Estimates from a network trained on simulations for real and hypothetical materials:

Within ML-r2SCAN, quasi-harmonic to first order, Na2SO4 [Cmcm] is found to have a r²SCAN orientation-averaged coefficient of linear thermal expansion at 300 K of 26.1 10⁻⁶/K.